# Values estimated by a neural network for known or invented materials (not first-principles results)

Calculations on Ni4Ir5O15 [P42/mnm] with ML-r2SCAN+U yield a Drude plasma energy ħΩ_p of 1.41 eV.
With an ML model of a dielectric-dependent hybrid + SOC, we obtain for the β-(AlxGa1−x)2O3 (x = 0.75)/β-(AlxGa1−x)2O3 (x = 0.375) interface (substrate: β-Al0.25Ga1.75O3(010)) (remark: this method failed a lab check) a VBO (first layer − the second layer) of -0.15 eV.
With ML-r2SCAN+rVV10, we obtain for 80GeO2–20ZrO2 glass (mol%) (remark: a learned potential made the glass) an energy of formation of -2.07 eV per atom.
Calculations on cubic ZrO2(111) contacted by tetragonal FePd(100), coincidence cell 2 with ML-r2SCAN+rVV10 with HSE06 band edges (remark: this method failed a lab check) yield a Schottky barrier to the conduction band of 1.02 eV.
Calculations on AgCo5B2 [I4/mcm, No. 140] with ML-DFT (PBEsol) yield a K0 of 223 GPa.
With ML-r2SCAN meta-GGA, we obtain for AuAg4Pd5 [P4/mmm, No. 123] a Drude plasma energy ħΩ_p of 5.94 eV.
Calculations on amorphous Si74Al17B9 oxynitride with 64% N with ML-r2SCAN+rVV10 (remark: a learned potential made the glass) yield an energy of formation of -1.68 eV per atom.
Calculations on VP on AlGaSb2(001) with ML-r2SCAN with HSE06 band edges (remark: this method failed a lab check) yield a Schottky barrier to the conduction band of 0.55 eV.
Calculations on the (11-20) surface of GaCrSe2 [R-3m] with ML-DFT (PBEsol) yield a work function of 4.65 eV.
Calculations on the (011) surface of AlNb3C [Immm, No. 71] with ML-r2SCAN meta-GGA yield a work function of 4.01 eV.
Calculations on PbNi4Se4O12Br2 [C2/c, No. 15] with ML-r2SCAN meta-GGA yield a hole eff. mass of 5.7 mₑ.
With ML-r2SCAN+rVV10 with HSE06 band edges, we obtain for tetragonal GeO2(110) contacted by TaN(10-10) [P-6m2] (remark: this method failed a lab check) a Schottky barrier to the conduction band of 0.62 eV.